crystal	space group	system	theory	result
Rb4Ac2NpSnO12	C2	at 300 K	ML-DFT (r2SCAN)	isotopically pure lattice thermal conductivity 1.8 W/(m K)
Ba2ZnIn2Pb2O8	P4122	at 300 K	ML-DFT (r2SCAN)	isotopically pure lattice thermal conductivity 1.3 W/(m K)
Dy5Y3O12	I2_12_12_1	at 300 K	ML-DFT (r2SCAN)	isotopically pure lattice thermal conductivity 11 W/(m K)
MoB2Se4	R3m	temperature: 300	ML-r²SCAN+rVV10	mean lattice thermal conductivity with one isotope of each element at 300 K by the Boltzmann equation in r2SCAN 63 W/(m K)